Learned estimates of DFT results for materials that may not exist (not calculations)

formula	space group	system	method	remark	result
La2 Mo6 S9	#2	La$_{\mathrm{i}}$ center, in the growth regime where the defect forms most readily	ML-r2SCAN with HSE06 band edges	further charges may be stable	formation energy with Fermi level in mid gap 3.97 eV
SrCaLa10	Pmmm	-	ML-r2SCAN	-	bulk modulus 20.9 GPa
O4 Sr2 Zr1	#55	-	ML-r2SCAN	-	hole mass 2.63 m_e
Cd1 Ra1 S4 Si1	#40	-	ML-r2SCAN	-	formation energy -1.33 eV per atom
As6 Co3 S9 Sb1	#14	V$_{\mathrm{As}}$ (q = 0) center, As-rich	ML-r2SCAN+rVV10	-	formation energy 1.29 eV
Lu2SrIn3	R-3m	(01-18) surface	ML-RPBE	-	adsorption energy of C by RPBE 2.09 eV
bismuth(01$\bar{1}$2)–monolayer antimony telluride interface	-	-	ML-r2SCAN+rVV10	-	unrelaxed work of separation 0.36 J/m²
rock-salt lithium fluoride (100) deposited on orthorhombic Nb$_2$B$_3$(010)	-	-	ML-r2SCAN+rVV10	this method failed a lab check	work of separation 0.95 J/m²
Li1 Nd1 O4 Ti1	#129	-	ML-r2SCAN+U	-	formation energy -3.30 eV per atom
B3 Ni4	#15	-	ML-r2SCAN	-	shear modulus 97 GPa
vanadium digermanide/aluminum nitride (000$\bar{1}$) Schottky contact	-	-	ML-r2SCAN with HSE06 band edges	this method failed a lab check	electron barrier 2.49 eV
Ge1 P3 Sr1	#14	(001) facet, from the bulk band edges	ML-HSE06	-	ionization energy 4.52 eV
Fr2 I7 La7 O10 Th1	#2	for T = 300 K	ML-r2SCAN	-	isotopically pure lattice thermal conductivity 1.34 W/(m K)
Br6 Cs3 In1 Rb2	#12	-	ML-r2SCAN and r2SCAN+rVV10	-	static dielectric constant 7.4
amorphous Si63B33P4 oxide	-	-	ML-r2SCAN with HSE06's shift	a learned potential made the glass; this method failed a lab check	predicted Tauc gap 8.18 eV
Ba2 Ni1 O6 Pt1	#11	-	ML-r2SCAN	-	static dielectric constant 17.1